Formula; Space group; System; Method; Remark; Result
CsInSe2; No. 15; -; ML-r2SCAN+rVV10; -; valence-band hole effective mass 1.9 m₀
La2ScO4; P63; -; ML-HSE06; -; estimated band gap 0.5 eV
Sr3Ga9MoPd6; No. 119; -; ML-r2SCAN; -; Drude plasma frequency 3.3 eV
InP/Hg0.1875Zn0.5625Cd0.25S0.4375Se0.4375Te0.125 heterojunction on a (001) InP substrate; -; -; ML-HSE06+SOC; this method failed a lab check; CBO (Hg0.1875Zn0.5625Cd0.25S0.4375Se0.4375Te0.125 − InP) -0.1 eV
Sr2Ge; No. 62; Li interstitial; ML-r2SCAN with HSE06 band edges; further charges may be stable; transition level ε(+/0) measured from the VBM 0.8 eV
Ir(110)/SnSe monolayer junction; -; -; ML-r2SCAN+rVV10 with HSE06 band edges; this method failed a lab check; barrier height Φ_Bn 0.6 eV
interface between amorphous MgAs0.1O0.86 and GaN; -; -; ML-r2SCAN with hybrid band edges; "a learned potential made the glass; this method failed a lab check"; conduction-edge offset (Mg1O0.86As0.1 relative to GaN) 0.5 eV
Ir2P on BeTe(001); -; -; ML-r2SCAN with HSE06 band edges; this method failed a lab check; barrier height Φ_Bn 1.9 eV